Estimates from a network trained on simulations (not first-principles results):

formula	space group	functional	average lattice thermal conductivity κ_L at room temperature without isotope scattering (Boltzmann transport equation, r2SCAN) [W/(m K)]
Na₂SeO₃	P2₁/c	ML-DFT-r2SCAN	2.02